Pb(001)/Zr-terminated CaZrO3(010) (orthorhombic perovskite type) interface
functional: ML-r2SCAN+rVV10 with HSE06 band edges
φ_Bn: 2.17 eV

TiN(001)/LaInO3(100) (orthorhombic perovskite type) interface
functional: ML-r2SCAN+rVV10 with HSE06 band edges
φ_Bn: 0.78 eV

Re(0001)/YOF(0001) (rhombohedral oxyfluoride type) interface
functional: ML-r2SCAN+rVV10 with HSE06 band edges
φ_Bn: 2.97 eV

Pt(111)/PbF2(110) (fluorite type) interface
functional: ML-r2SCAN+rVV10 with HSE06 band edges
φ_Bn: 3.34 eV

Cd(0001)/MgGa2O4(001) (spinel type) interface
functional: ML-r2SCAN+rVV10 with HSE06 band edges
φ_Bn: 1.22 eV

Ag(001)/Ga2O3(11−20) (corundum structure) interface
functional: ML-r2SCAN+rVV10 with HSE06 band edges
φ_Bn: 0.55 eV

Pb(001)/YF3(111) (β-YF3 type) interface
functional: ML-r2SCAN+rVV10 with HSE06 band edges
φ_Bn: 4.05 eV

Ru(0001)/SnO2(110) (rutile type) interface
functional: ML-r2SCAN+rVV10 with HSE06 band edges
φ_Bn: 0.03 eV

Hf(0001)/Sr-terminated SrZrO3(101) (orthorhombic perovskite type) interface
functional: ML-r2SCAN+rVV10 with HSE06 band edges
φ_Bn: 0.74 eV

Co(0001) on SrO(001) (rock salt structure)
functional: ML-r2SCAN+rVV10 with HSE06 band edges
φ_Bn: 2.28 eV

Cr(110)/BaWO4(001) (scheelite type) interface
functional: ML-r2SCAN+rVV10 with HSE06 band edges
φ_Bn: 1.50 eV

Cu3Au(111)/TiO2(001) (anatase structure) interface
functional: ML-r2SCAN+rVV10 with HSE06 band edges
φ_Bn: 0.22 eV

Au(111) on YVO4(110) (zircon structure)
functional: ML-r2SCAN+rVV10 with HSE06 band edges
φ_Bn: 0.71 eV

Ta(110)/GeO2(0001) (quartz structure) interface
functional: ML-r2SCAN+rVV10 with HSE06 band edges
φ_Bn: 0.72 eV

Au(001) on AlF3(11−20) (rhombohedral trifluoride structure)
functional: ML-r2SCAN+rVV10 with HSE06 band edges
φ_Bn: 1.99 eV

Li(110)/Mg-terminated KMgF3(001) (cubic perovskite type) interface
functional: ML-r2SCAN+rVV10 with HSE06 band edges
φ_Bn: 2.14 eV

Ga(010)/Zr-terminated SrZrO3(101) (orthorhombic perovskite type) interface
functional: ML-r2SCAN+rVV10 with HSE06 band edges
φ_Bn: 1.84 eV

Bi(0001) on KBr(001) (rock salt structure)
functional: ML-r2SCAN+rVV10 with HSE06 band edges
φ_Bn: 2.82 eV

CuZn(110)/LaAlO3(10−14) (rhombohedral perovskite type) interface
functional: ML-r2SCAN+rVV10 with HSE06 band edges
φ_Bn: 1.58 eV

Nb(110)/Y2Si2O7(111) (thortveitite type) interface
functional: ML-r2SCAN+rVV10 with HSE06 band edges
φ_Bn: 1.86 eV

Ni(111)/Ga2O3(100) (β-gallia structure) interface
functional: ML-r2SCAN+rVV10 with HSE06 band edges
φ_Bn: 0.59 eV

Co(0001)/Mg-terminated KMgF3(001) (cubic perovskite type) interface
functional: ML-r2SCAN+rVV10 with HSE06 band edges
φ_Bn: 4.77 eV

Al(001)/CeO2(110) (fluorite type) interface
functional: ML-r2SCAN+rVV10 with HSE06 band edges
φ_Bn: 0.66 eV

Pt3Sn(111)/Sr-terminated SrSnO3(010) (orthorhombic perovskite type) interface
functional: ML-r2SCAN+rVV10 with HSE06 band edges
φ_Bn: 0.94 eV

CuPd(110) on ZnF2(110) (rutile structure)
functional: ML-r2SCAN+rVV10 with HSE06 band edges
φ_Bn: 1.66 eV

Bi(0001)/LaGaO3(120) (orthorhombic perovskite type) interface
functional: ML-r2SCAN+rVV10 with HSE06 band edges
φ_Bn: 2.37 eV

CoAl(110) on NaCl(110) (rock salt structure)
functional: ML-r2SCAN+rVV10 with HSE06 band edges
φ_Bn: 2.58 eV

Li(110) on ZnTiO3(10−14) (ilmenite structure)
functional: ML-r2SCAN+rVV10 with HSE06 band edges
φ_Bn: 0.67 eV

Cu3Au(111)/ZrO2(210) (polar orthorhombic hafnia structure) interface
functional: ML-r2SCAN+rVV10 with HSE06 band edges
φ_Bn: 2.23 eV

CuPd(110)/SnO2(110) (rutile type) interface
functional: ML-r2SCAN+rVV10 with HSE06 band edges
φ_Bn: 0.04 eV

Pb(001)/C(110) (diamond structure) interface
functional: ML-r2SCAN+rVV10 with HSE06 band edges
φ_Bn: 4.09 eV

Na(110)/PbWO4(101) (scheelite type) interface
functional: ML-r2SCAN+rVV10 with HSE06 band edges
φ_Bn: 0.70 eV